Rough figures, taken from calculations and perturbed at random

Compound & Space group & System & Method & Result \\
\hline
Hf0.5Zr0.5O2 in hafnia's polar orthorhombic form, with Hf and Zr in alternate (001) planes & - & nearest-neighbor pair of Si substituting for Hf and a C atom occupying an O site & approximate HSE06 & location of ε(+2/+1) above the valence band edge 3.84 eV \\
4H-SiC & - & Cl_C substitutional defect in the first coordination shell of one Ga atom in place of a host Si atom & approximate HSE06 & position of the -1/-2 level above the VBM 3.56 eV \\
monoclinic HfO2 & - & nearest-neighbor pair of a N atom at an interstitial site and a N interstitial & approximate HSE06 & transition level above valence band (+2/0) 1.99 eV \\
InGaZnO4 & P2/m & Sn on Ga's site next to Zn on Ga's site, an ordered alloy & approximate HSE06 & transition level above valence band (+1/0) -0.01 eV \\